Calculated results with some random noise added

Task: estimate the approximate r2SCAN result for diffusing Br interstitials in the +1 charge state in zinc-blende ZnSe.
Answer: rate-limiting migration barrier (in all three dimensions) 0.65 eV

Q: What does approximate r2SCAN give for tin migration by the interstitial mechanism in Si (space group Fd-3m) (diamond-cubic, charge +2)?
A: The migration energy (in all three dimensions) is 0.95 eV.

Q: What does approximate r2SCAN give for Ca_La with a neighbouring V_La carrying total charge -4 in La2O3 (hexagonal) (remark: The guest and the vacancy have formal charges of one sign, so they may repel, and be kept together only by the definition)?
A: The energy barrier for diffusion (excluding formation) (within the (0 0 1) plane) is 1.61 eV.

Q: What does approximate r2SCAN give for Mn interstitial in charge state +2 in θ-Al2O3 (unpaired electrons: 5)?
A: The energy barrier for diffusion (excluding formation) (along [0 1 0]) is 0.97 eV.

Q: What does approximate r2SCAN give for As migration by the interstitial mechanism in Y2O3 (space group Ia-3) (bixbyite, charge +3)?
A: The migration energy (in all three dimensions) is 1.38 eV.

Q: What does approximate HSE06 give for the interstitial H atom in charge state -1 in polar orthorhombic HfO2?
A: The migration barrier (along [1 0 0]) is 0.86 eV.

Q: What does approximate r2SCAN give for Li_i [+1] in ZrO2 (monoclinic)?
A: The migration enthalpy (within the (1 0 0) plane) is 1.57 eV.

Q: What does approximate r2SCAN give for Co_i, q = +1 in β-Ga2O3 (unpaired electrons: 2)?
A: The long-range migration barrier (along [0 1 0]) is 0.06 eV.